At the ML-r²SCAN+rVV10 with HSE06 band edges level, a PbZrO3(001)/Si(110) heterostructure, fit 2 shows a conduction-band edge of PbZrO3 above that of Si of 0.0 eV.
According to ML-r²SCAN+rVV10 with HSE06 band edges, a Ca3SnO(110)/AgZnAs(001) [P4/nmm] heterostructure has a conduction-band edge of Ca3SnO above that of AgZnAs of 0.7 eV.
At the ML-r²SCAN+rVV10 with HSE06 band edges level, an In2O3(100)/AlGa3N4(010) [wurtzite (11-20)] heterostructure shows a conduction-band edge of In2O3 above that of AlGa3N4 of -2.3 eV.
At the ML-r²SCAN+rVV10 with HSE06 band edges level, R-3m Bi2Se3(0001) on F-43m GaSb(110) shows a conduction-band edge of Bi2Se3 above that of GaSb of -1.5 eV.
At the ML-r²SCAN+rVV10 with HSE06 band edges level, P4mm BaTiO3(110) on R-3m LaCuO2(01-12), fit 2 shows a conduction-band edge of BaTiO3 above that of LaCuO2 of -1.9 eV.
According to ML-r²SCAN+rVV10 with HSE06 band edges, a CaS(100)/WS2(0001) heterostructure, fit 2 has a conduction-band edge of CaS above that of WS2 of 1.9 eV.
According to ML-r²SCAN+rVV10 with HSE06 band edges, a cubic ZrO2(111)/AlN(10-10) heterostructure has a conduction-band edge of ZrO2 above that of AlN of -1.7 eV.
At the ML-r²SCAN+rVV10 with HSE06 band edges level, a Ta2O5(111)/IrF3(10-11) heterostructure, fit 2 shows a conduction-band edge of Ta2O5 above that of IrF3 of -0.1 eV.
At the ML-r²SCAN+rVV10 with HSE06 band edges level, a RuSe2(100)/Ba3P4(010) heterostructure, fit 2 shows a conduction-band edge of RuSe2 above that of Ba3P4 of -0.8 eV.
According to ML-r²SCAN+rVV10 with HSE06 band edges, a Ca4Bi2O(001)/BaS3(101) heterostructure has a conduction-band edge of Ca4Bi2O above that of BaS3 of 0.6 eV.
At the ML-r²SCAN+rVV10 with HSE06 band edges level, a Ge2ON2(110)/MoSe2(0001) heterostructure shows a conduction-band edge of Ge2ON2 above that of MoSe2 of 1.3 eV.
According to ML-r²SCAN+rVV10 with HSE06 band edges, a SrY2O4(001)/FeSi2(201) heterostructure has a conduction-band edge of SrY2O4 above that of FeSi2 of 0.6 eV.
At the ML-r²SCAN+rVV10 with HSE06 band edges level, a CuGaS2(101)/BaZnF4(010) heterostructure shows a conduction-band edge of CuGaS2 above that of BaZnF4 of -0.9 eV.
At the ML-r²SCAN+rVV10 with HSE06 band edges level, a Ba3V2O8(0001)/AlInAs2(001) [zincblende (100)] heterostructure shows a conduction-band edge of Ba3V2O8 above that of AlInAs2 of 0.8 eV.
According to ML-r²SCAN+rVV10 with HSE06 band edges, a PbF2(110)/B6P(10-11) heterostructure has a conduction-band edge of PbF2 above that of B6P of 0.5 eV.
According to ML-r²SCAN+rVV10 with HSE06 band edges, F-43m ErAuSn(110) on R-3m RbSmSe2(10-11) (remark: 4f levels left out) has a conduction-band edge of ErAuSn above that of RbSmSe2 of -0.3 eV.